Surrogate-model predictions

crystal	functional	remark	result
gallium arsenide (110) with a TmAu (110) overlayer	estimated r²SCAN+rVV10	this method failed a lab check: work of separation	interface separation energy 1.71 J m⁻²
ZnPtF6 (01-12) with a rhombohedral alumina (0001) overlayer	estimated r²SCAN+rVV10	-	interface separation energy 0.75 J m⁻²
Mo-ended trimolybdenum silicide (110)/titanium aluminide (101) interface	estimated r²SCAN+rVV10	this method has passed no lab check, and failed one on pairs that react	work of interfacial separation per unit area 4.19 J m⁻²
MgPdF6 (0001) with a MgBe2N2 (0001) overlayer	estimated r²SCAN+rVV10	-	interface separation energy 2.83 J m⁻²
cesium dichloroiodide (10-11) with a hafnium (0001) overlayer	estimated r²SCAN+rVV10	this method failed a lab check: work of separation	interface separation energy 2.54 J m⁻²
titanium monoboride (210)/palladium (001) interface	estimated r²SCAN+rVV10	this method has passed no lab check, and failed one on pairs that react	work of interfacial separation per unit area 4.49 J m⁻²
P63/mmc Sr(0001) on Cmc21 BaZnF4(110)	estimated r²SCAN+rVV10	this method failed a lab check: work of separation	interface separation energy 1.95 J m⁻²
P-6m2 LiPd(10-11) on I41/a CaZnF4(101)	estimated r²SCAN+rVV10	this method failed a lab check: work of separation	interface separation energy 1.98 J m⁻²
Pnma YScO3(001) on P63/m Si3N4(10-10)	estimated r²SCAN+rVV10	-	interface separation energy 2.51 J m⁻²
Pmn21 TaIrTe4(001) on P4mm PbTiO3(100)	estimated r²SCAN+rVV10	this method failed a lab check: work of separation	interface separation energy 0.41 J m⁻²
SrMg2Sb2 (10-11) with a barium zinc oxysulfide (110) overlayer	estimated r²SCAN+rVV10	-	interface separation energy 1.21 J m⁻²
iridium oxide (101)/iron (110) interface	estimated r²SCAN+rVV10	this method has passed no lab check, and failed one on pairs that react	work of interfacial separation per unit area 4.08 J m⁻²
titanium nickel tin (110) with a BaNbO3 (100) overlayer	estimated r²SCAN+rVV10	this method failed a lab check: work of separation	interface separation energy 2.03 J m⁻²
platinum monogermanide (001) with a NbIr3 (100) overlayer	estimated r²SCAN+rVV10	-	interface separation energy 3.71 J m⁻²
rhombohedral indium monoselenide (0001) with a scandium monotelluride (10-10) overlayer	estimated r²SCAN+rVV10	this method failed a lab check: work of separation	interface separation energy 0.17 J m⁻²
Ni3Sn4 (100) with a cobalt aluminide (100) overlayer	estimated r²SCAN+rVV10	-	interface separation energy 4.1 J m⁻²
calcium (110) with a thorium monotelluride (111) overlayer	estimated r²SCAN+rVV10	-	interface separation energy 1.24 J m⁻²
cubic strontium zirconate (110) with a barium indate (100) overlayer	estimated r²SCAN+rVV10	-	interface separation energy 2.1 J m⁻²
Pt2Te3 (0001) with a lithium (110) overlayer	estimated r²SCAN+rVV10	-	interface separation energy 1.5 J m⁻²
diamond-structured carbon (001)/niobium (110) interface	estimated r²SCAN+rVV10	this method failed its lab check	work of interfacial separation per unit area 4.27 J m⁻²
SrGa4 (112) with a molybdenum monoboride (001) overlayer	estimated r²SCAN+rVV10	-	interface separation energy 2.57 J m⁻²
pentatitanium trisilicide (10-10) with a LaMg2 (110) overlayer	estimated r²SCAN+rVV10	-	interface separation energy 2.47 J m⁻²
I4/mcm Mo5Si3(110) on I41md TaP(001)	estimated r²SCAN+rVV10	-	interface separation energy 5.03 J m⁻²
CuAu3 (111) with a niobium digermanide (0001) overlayer	estimated r²SCAN+rVV10	-	interface separation energy 2.53 J m⁻²
bismuth oxyselenide (112) with a calcium orthogermanate (100) overlayer	estimated r²SCAN+rVV10	-	interface separation energy 1.27 J m⁻²
LaMg (110) with a LaRh2 (110) overlayer	estimated r²SCAN+rVV10	-	interface separation energy 3.03 J m⁻²
P63/mmc Ho(10-11) on I4/mcm CoSn2(100)	estimated r²SCAN+rVV10	-	interface separation energy 2.81 J m⁻²
Ga(010) on PtSi(111) (MnP structure)	estimated r²SCAN+rVV10	this method has passed no lab check, and failed one on pairs that react	work of interfacial separation per unit area 2.18 J m⁻²
LaNi2 (111) with an indium (001) overlayer	estimated r²SCAN+rVV10	-	interface separation energy 2.2 J m⁻²
RbErS2 (10-14) with a hafnium dihydride (101) overlayer	estimated r²SCAN+rVV10	this method failed a lab check: work of separation	interface separation energy 0.86 J m⁻²
calcium fluoride (111) with a LuIr2 (111) overlayer	estimated r²SCAN+rVV10	this method failed a lab check: work of separation	interface separation energy 0.86 J m⁻²
P41212 TeO2(100) on Fddd RuAl2(001)	estimated r²SCAN+rVV10	-	interface separation energy 1.37 J m⁻²